Learned estimates of DFT results for materials that may not exist (not simulated directly)

monoclinic Ga2La2SnO8 (C2/m, monoclinic) by ML-r2SCAN (remark: without LO-TO splitting) => ω_max(Γ) 728 cm⁻¹